Approximate values: calculated results with some random noise added.

Density functional theory with approximate HSE puts the E_bind (neutral pair from neutral constituents, positive means attraction) for B on Al's site next to a vacancy of Al in wurtzite AlN (P63mc) (remark: B_Al–v_Al can rearrange into a lower defect; v_Al can rearrange into a lower defect) at 0.98 eV.
The approximate r²SCAN data give the Arrhenius activation energy for diffusion for v_{Ni}-mediated Au_{Ni} diffusion in fcc Ni as about 1.9 eV.
The approximate r2SCAN+rVV10 with HSE06 band edges result for the E_v(film) - E_v(substrate) of an InGaO3(0001) [P63/mmc]/CeO2(111) [Fm-3m] stack is -0.5 eV.
Based on approximate HSE, the transition level (0/2−) above E_v for the C-O pair (C_{Si}–O_{i}) in α-quartz O2Si (remark: C_Si–O_i(-2) is lower with its parts further apart) is estimated at 5.0 eV.
In the approximate HSE description of the Al-vacancy pair (Al_{Zn}–v_{O}) in zincite (OZn), the metastable triple donor level (3+/2+) below E_c is about 0.63 eV.
Modelling the Mg-H pair (Mg_{Hf}–H_{i}) in o-HfO2 (#29) with approximate HSE, one finds that the metastable double acceptor level (−/2−) below E_c is -0.4 eV.
